# Machine-learning estimates for materials that may not exist

Within ML-r2SCAN, Nb3Co2(103) surface (space group No. 123) is found to have a surface energy γ of 2.44 J/m2.
Within ML-r2SCAN, Rb8Ba6Lu6HfTe7O42 (space group No. 148) is found to have a ΔH_f of -2.45 eV atom⁻¹.
Within ML-r²SCAN+rVV10, non-crystalline 59.1SiO2-27.3TiO2-6.8Al2O3-6.8P2O5 (mol%) (remark: a learned potential made the glass) is found to have an energy of formation of -2.98 eV atom⁻¹.
Within ML-r²SCAN with HSE06 band edges, SiGe (001) contacted by La4Rh3 (remark: this method failed a lab check) is found to have an electron Schottky barrier of 0.36 eV.
CaNi4Al (space group No. 216) was studied in ML-r2SCAN, where its electron-phonon resistivity at 300 K equals 20.0 uOhm cm.
a-Fe82P15B3 was studied in ML-r2SCAN (remark: a learned potential made the glass), where its energy of formation equals -0.05 eV atom⁻¹.
Within ML-r²SCAN+rVV10, Fm-3m SnTe(100) on Cmcm CaSO4(001) (remark: this method failed a lab check) is found to have a work of separation of 0.29 J/m2.
Within ML-r²SCAN+U, Hg3Se4O10Cl2 (space group No. 12) is found to have a bulk elastic modulus of 30.4 GPa.